formula & symmetry & functional & energy of the lowest-lying plasmon [eV] \\
\hline
AgPd2CuAs2 & I4/mmm & ML-r2SCAN & 14.6 \\
CaGa3Mg4 & Pmmm & ML-r2SCAN & 12.4 \\
Pd16SiBi7 & I4/mmm & ML-r2SCAN & 12.8 \\
cubic CaZrPtCu & F4̄3m, cubic & ML-r2SCAN & 12.5 \\
trigonal Y₂As & P3̄m1, trigonal & ML-r2SCAN+rVV10 & 14.2 \\
tetragonal YZn₂As₂ & I4/mmm, tetragonal & ML-r2SCAN & 15.8 \\
AgPd4Sb2 & Cmmm & ML-r2SCAN & 12.6 \\
tetragonal Lu₂Ir₂In & I4̄, tetragonal & ML-r2SCAN & 13.7 \\
Ca2MgSiN & P4/mmm & ML-r2SCAN & 7.5 \\
La6TaCo8Sn8 & P3m1 & ML-r2SCAN & 13.7 \\
BaCo2P4 & I4/mmm & ML-r2SCAN & 15.8 \\
Sr16Si28Sn4Ir8Pd3Rh21 & P1 & ML-r2SCAN & 15.6 \\
tetragonal La₃NiSnPd₅ & I4/mmm, tetragonal & ML-r2SCAN & 11.2 \\
tetragonal CaO₂SiP & I4mm, tetragonal & ML-r2SCAN & 2.2 \\
trigonal Sc₂Rh₃Cu & P3̄m1, trigonal & ML-r2SCAN & 11.1 \\
LaY2ZnC & P4/mmm & ML-r2SCAN & 11.8 \\
Ti3WGe4Sb4 & P4/nmm & ML-r2SCAN & 18.2 \\
tetragonal Y₂NiPt₃Ga₄ & P4̄m2, tetragonal & ML-r2SCAN & 14.4 \\
orthorhombic Sr₉Nb₄Zn₆P₁₃C₂ & Fmm2, orthorhombic & ML-r2SCAN & 14.7 \\
Ta2Rh5Si & Pbam & ML-r2SCAN & 18.1 \\
orthorhombic Sc₆AgZn₅ & Cmmm, orthorhombic & ML-r2SCAN & 13.0 \\
tetragonal Hf₄PtSi₅ & P4₂/nmc, tetragonal & ML-r2SCAN & 19.1 \\
tetragonal ScVGe & P4/nmm, tetragonal & ML-r2SCAN & 17.2 \\
tetragonal SrPdZnGe₂ & I4̄m2, tetragonal & ML-r2SCAN & 13.7 \\